Surrogate-model predictions

Compound; Space group; System; Theory; Remark; Result
monoclinic ZrO2; -; complex of a Sr atom occupying a Zr site and an extra, interstitial Cu atom; ML-HSE06; -; binding energy of the neutral pair 5.59 eV
zircon-type HfSiO4; -; F_i interstitial beside P on the O site; surrogate HSE06; -; binding energy (positive if they attract) (P_O(+3) + F_i(-1) → P_O–F_i(+2)) 3.33 eV
4H-SiC; -; gold on the silicon site next to germanium at a silicon site; surrogate HSE06; -; fixed-charge binding energy for Au_Si(0) + Ge_Si(0) → Au_Si–Ge_Si(0) -0.04 eV
wurtzite GaN; -; nearest-neighbor pair of a K_i interstitial and a hafnium atom occupying a gallium site; ML-predicted HSE06; -; binding energy (positive if they attract) (between neutral defects) -0.35 eV
bulk 2H-MoS2; -; complex of Ca substituting for Mo and Be at a site normally held by Mo at nearest-neighbour separation; estimated HSE06; -; Fermi-level-dependent binding energy at the valence band's top 1.77 eV
CoSi2; Fm-3m; substitutional Be on the Si sublattice diffusing with a Si vacancy, fluorite-type; ML-predicted r2SCAN; -; migration energy 1.44 eV
c-BN; -; nearest-neighbor pair of a Co interstitial and F in place of one N atom; estimated HSE06; shallow levels aren't counted; +3/+2 level below the conduction band minimum 3.77 eV
corundum (Al2O3); -; Cl at an interstitial site and one F atom in place of a host O atom side by side; ML-estimated HSE06; -; binding energy associated with F_O(+1) + Cl_i(-1) → F_O–Cl_i(0) 1.29 eV
c-Si; -; complex formed by a substitutional Te atom and vanadium in an interstitial position; ML-hybrid DFT (HSE06); shallow levels aren't counted; transition level above valence band (+1/0) 1.05 eV
monoclinic HfO2; -; N_i interstitial beside an extra, interstitial Hf atom; ML-predicted HSE06; shallow levels aren't counted; position of the +1/0 level above the VBM 3.99 eV
rock-salt MgO; -; Nb on Mg's site next to Zr on Mg's site; ML-HSE06; -; binding energy (positive if they attract) (Fermi level at the valence band's top) -4.13 eV
cubic diamond (C); -; complex of a Cl atom at an interstitial site and a Fe_i interstitial; ML-estimated HSE06; shallow levels aren't counted; -1/-2 level relative to the VBM 5.21 eV
hexagonal La2O3; P-3m1; Y on La's site next to interstitial Cu; estimated HSE06; shallow levels aren't counted; ε(+3/+2) referenced to the valence band edge 0.54 eV
α-quartz SiO2; P3221; beryllium atom occupying a silicon site next to a vacant oxygen site; estimated HSE06; shallow levels aren't counted; energy of the +2/+1 transition below the conduction band bottom 7.39 eV
zinc-blende GaP; -; titanium atom occupying a gallium site beside beryllium at a gallium site; ML-estimated HSE06; -; charge-conserving binding energy for Be_Ga(-1) + Ti_Ga(+1) → Be_Ga–Ti_Ga(0) 0.38 eV
CuAu-type InGaAs2; -; Mg on the Ga sublattice and Be on the Ga sublattice on neighbouring sites, an ordered alloy; estimated HSE06; -; pair binding energy (Be_Ga(-1) + Mg_Ga(-1) + 2 h⁺ → Be_Ga–Mg_Ga(0)) 0 eV
β-Ga2O3; -; interstitial vanadium diffusion, charge state +5; ML-estimated r2SCAN; -; migration barrier 1.08 eV
HfZrO4; Pc; Ag_Hf-Al_Zr pair, an ordered alloy; estimated HSE06; -; binding energy (positive if they attract) (Fermi level at the conduction band's bottom) -0.05 eV
crystalline InGaZnO4, with Ga and Zn ordered in rows; -; Ba on Zn's site next to Zn on Ga's site; ML-estimated HSE06; -; complex binding energy with E_F at the valence band's top 0.28 eV
fluorite CaF2; -; interstitial Ga atom carrying total charge +3; ML-r2SCAN; -; kinetic barrier to long-range diffusion 1.93 eV
Nb; Im-3m; interstitial N diffusion, bcc; ML-estimated r2SCAN; -; long-range migration barrier 1.29 eV
germanium; -; complex of Sb substituting for Ge and a Li atom at an interstitial site; ML-predicted HSE06; -; charge-conserving binding energy for Sb_Ge(+1) + Li_i(+1) + 2 e⁻ → Sb_Ge–Li_i(0) -0.08 eV
orthorhombic YF3; -; interstitially diffusing As with charge -1; surrogate r2SCAN; -; migration barrier 0.67 eV
orthorhombic Si2N2O; -; nearest-neighbor pair of a V_Si vacancy and substitutional Zr on the Si sublattice; surrogate HSE06; shallow levels aren't counted; charge transition level (+1/0) below the conduction band minimum 5.44 eV
rutile SnO2; -; Ti occupying one Sn site directly beside P occupying one O site; surrogate HSE06; -; binding energy (positive if they attract) (P_O(+5) + Ti_Sn(0) → P_O–Ti_Sn(+5)) 1.13 eV
SiGe; F-43m; Ni migration by the interstitial mechanism, ordered zinc-blende, charge 0; ML-predicted HSE06; -; long-range migration barrier 0.45 eV
wurtzite AlN; P63mc; B on Al's site next to interstitial vanadium (V, which isn't a vacancy); estimated HSE06; -; association energy (energy released on pairing) for B_Al (q = 0) + vanadium_i (q = +2) -> (B_Al–vanadium_i) (q = +2) 1.21 eV
rutile TiO2; -; 1NN complex of substitutional Ag on the Ti site with the Zn-on-Ti substitution; ML-predicted HSE06; shallow levels aren't counted; transition level above valence band (0/-1) 0.57 eV
wurtzite ZnO; P63mc; 1NN complex of Ni at a site normally held by Zn with the Zn interstitial; ML-predicted HSE06; -; neutral binding energy 0.66 eV
Y2O3; Ia-3; W migration by the vacancy mechanism, bixbyite, on Y's site, paired with a vacancy of Y, charge 0; surrogate r2SCAN; -; migration barrier 3.4 eV
tetragonal SrTiO3; -; In on Ti's site next to interstitial Ni; surrogate HSE06; shallow levels aren't counted; ε(0/-1) referenced to the valence band edge 3 eV
GaAs; F-43m; vanadium migration by the interstitial mechanism, zinc-blende, charge +1; ML-DFT-r2SCAN; -; migration barrier 1 eV